Estimated by a model fitted to DFT

estimated r2SCAN+rVV10 run on Fm-3m Au(111) on I4/mmm Th2N2Te(103) (remark: this method failed a lab check: work of separation) finished: work of separation W_sep = 1.35 J/m2
estimated r2SCAN+rVV10 run on MnGa(001) covered by AuSn₄(001) finished: work of separation W_sep = 2.45 J/m2